Estimates for ideal, clean interfaces

## Ti6O(0001) (P-31c) on ZrS2(0001) (P-3m1)
surrogate r²SCAN+rVV10 results
remark: this method failed a lab check: work of separation
separation work: 2.8 J/m²

## Sn(101) (I41/amd) on BaMgF4(010) (Cmc21)
surrogate r²SCAN+rVV10 results
remark: this method failed a lab check: work of separation
separation work: 0.3 J/m²

## Al(111) (Fm-3m) on Ag3AsSe3(11-20) (R3c)
surrogate r²SCAN+rVV10 results
remark: this method failed a lab check: work of separation
separation work: 1.2 J/m²

## Im-3m Fe(111) on Pm-3m Ni3Ge(100)
surrogate r²SCAN+rVV10 results
separation work: 4.3 J/m²

## Bi(0001) (R-3m) on RbF(100) (Fm-3m)
surrogate r²SCAN+rVV10 results
remark: this method failed a lab check: work of separation
separation work: 0.2 J/m²

## NbN(100) (Fm-3m) on Sc4C3(100) (I-43d)
surrogate r²SCAN+rVV10 results
remark: this method failed a lab check: work of separation
separation work: 3.3 J/m²

## Y5Ge3(10-10) (P63/mcm) on LaS(100) (Fm-3m)
surrogate r²SCAN+rVV10 results
separation work: 1.4 J/m²

## LaCuO3(01-12) (R-3c) on Ag2O(100) (Pn-3m)
surrogate r²SCAN+rVV10 results
remark: this method failed a lab check: work of separation
separation work: 1.5 J/m²

## Pnma La2TiO5(001) on I-42m Cu2WS4(001)
surrogate r²SCAN+rVV10 results
separation work: 0.4 J/m²

## Rh(110) (Fm-3m) on Cu3Au(110) (Pm-3m)
surrogate r²SCAN+rVV10 results
separation work: 4.9 J/m²

## Ni3Se2(01-12) (R32) on FeNi(100) (P4/mmm)
surrogate r²SCAN+rVV10 results
separation work: 2.6 J/m²

## CoPt(001) (P4/mmm) on Cu3Au(111) (Pm-3m)
surrogate r²SCAN+rVV10 results
separation work: 3.4 J/m²

## F-43m SiC(111)B on P-3m1 ZrS2(0001)
surrogate r²SCAN+rVV10 results
separation work: 0.7 J/m²

## Im-3m Na(100) on P42/mnm IrO2(110)
surrogate r²SCAN+rVV10 results
separation work: 2.3 J/m²

## Pt3Ge2(101) (Pnma) on PdCu3(100) (Pm-3m)
surrogate r²SCAN+rVV10 results
separation work: 2.8 J/m²

## Fm-3m Fe3Al(100) on Fm-3m YP(100)
surrogate r²SCAN+rVV10 results
separation work: 2.6 J/m²

## Ir2P(100) (Fm-3m) on KMgH3(100) (Pm-3m)
surrogate r²SCAN+rVV10 results
remark: this method failed a lab check: work of separation
separation work: 1.3 J/m²

## Cmcm BaPd(010) on I4/mmm VNi3(001)
surrogate r²SCAN+rVV10 results
separation work: 1.9 J/m²

## Re(0001) (P63/mmc) on TaB2(0001) (P6/mmm)
surrogate r²SCAN+rVV10 results
separation work: 5.6 J/m²

## Ca3SiO(001) (Pnma) on SnO2(110) (P42/mnm)
surrogate r²SCAN+rVV10 results
separation work: 2.1 J/m²

## Ti2AlC(0001) (P63/mmc) on GeTe(100) (Fm-3m)
surrogate r²SCAN+rVV10 results
remark: this method failed a lab check: work of separation
separation work: 3.3 J/m²

## Te2O5(100) (P21) on PtF4(010) (Fdd2)
surrogate r²SCAN+rVV10 results
separation work: 0.9 J/m²

## TmMg(110) (Pm-3m) on Mg2Sn(110) (Fm-3m)
surrogate r²SCAN+rVV10 results
remark: this method failed a lab check: work of separation
separation work: 1.7 J/m²

## R-3m Sb(01-15) on P6422 TaSi2(10-11)
surrogate r²SCAN+rVV10 results
separation work: 1.5 J/m²

## I41/a BaMoO4(101) on Pnma BeAl2O4(100)
surrogate r²SCAN+rVV10 results
separation work: 1.3 J/m²

## Pnma SrSnO3(010) on I-42d CdGeAs2(100)
surrogate r²SCAN+rVV10 results
separation work: 1.2 J/m²

## TaSb2(20-1) (C2/m) on SiO2(10-10) (P3221)
surrogate r²SCAN+rVV10 results
remark: this method failed a lab check: work of separation
separation work: 1.5 J/m²

## FeNi3(110) (Pm-3m) on MnSb(10-10) (P63/mmc)
surrogate r²SCAN+rVV10 results
separation work: 3.1 J/m²

## Ni2B(101) (I4/mcm) on Mo(100) (Im-3m)
surrogate r²SCAN+rVV10 results
separation work: 5.2 J/m²

## Tm(10-10) (P63/mmc) on La2O2S(0001) (P-3m1)
surrogate r²SCAN+rVV10 results
remark: this method failed a lab check: work of separation
separation work: 1.7 J/m²

## R-3m As(0001) on Fm-3m HfC(100)
surrogate r²SCAN+rVV10 results
separation work: 0.9 J/m²

## Nb3Te4(10-10) (P63/m) on ZrMo2(100) (Fd-3m)
surrogate r²SCAN+rVV10 results
separation work: 2.4 J/m²